Values estimated by a neural network for materials that may not exist (not simulated directly).

Formula; Space group; Method; Threshold energy for direct absorption of 10 per micrometer [eV]
Mg30CoCrS32; #123; ML-r²SCAN+U shifted to the HSE06 gap; 4.57
HfTi4Be8Pb2O20; F-43m; ML-r²SCAN shifted to the HSE06 gap; 4.59
Si20H26MnN4O12S2; #2; ML-r²SCAN+rVV10 shifted to the HSE06 gap; 5.84
Zn3BeS4; #121; ML-r²SCAN shifted to the HSE06 gap; 4.90
Li14ZnSi4; #122; ML-r²SCAN shifted to the HSE06 gap; 1.42
Rb4LaY3F16; #139; ML-r²SCAN shifted to the HSE06 gap; 9.65
MgAg2SiSe3S; #1; ML-r²SCAN+rVV10 shifted to the HSE06 gap; 3.52
NaSrReSeBr5; #156; ML-r²SCAN+rVV10 shifted to the HSE06 gap; 2.95
BaAg2SiS4; #23; ML-r²SCAN shifted to the HSE06 gap; 3.92
Sr6MgW4O18; P1; ML-r²SCAN+U shifted to the HSE06 gap; 2.89
Pb6H8GdNO9S; #2; ML-r²SCAN+rVV10 shifted to the HSE06 gap; 4.28
Cs3NdAs2Se8; #15; ML-r²SCAN+rVV10 shifted to the HSE06 gap; 2.79
TcOs7S6F42; #81; ML-r²SCAN+rVV10 shifted to the HSE06 gap; 3.49
Sr9V4Bi5Cl9O10; R3m; ML-r²SCAN shifted to the HSE06 gap+SOC; 2.14
ordered GaSb0.25P0.75; #31; ML-r²SCAN shifted to the HSE06 gap+SOC; 2.66
FrCa4Bi2Pb; P4/mmm; ML-r²SCAN shifted to the HSE06 gap+SOC; 1.18
BaGe2TeO8; R-3; ML-r²SCAN shifted to the HSE06 gap; 5.54
Na2ZnNiO4; #91; ML-r²SCAN shifted to the HSE06 gap; 2.77
Cs2TlBr3; #164; ML-r²SCAN+rVV10 shifted to the HSE06 gap; 4.94
NaBiZnF6; #163; ML-r²SCAN shifted to the HSE06 gap; 6.58
Ba3DyRu2O9; P63/mmc; ML-r²SCAN shifted to the HSE06 gap; 1.86
V2Cr11Si2Au3O25; #2; ML-r²SCAN+U shifted to the HSE06 gap; 3.23
Ca2CuCl6; #14; ML-r²SCAN+rVV10 shifted to the HSE06 gap; 3.62
FeCrTa4O12; C2; ML-r²SCAN+U shifted to the HSE06 gap; 3.24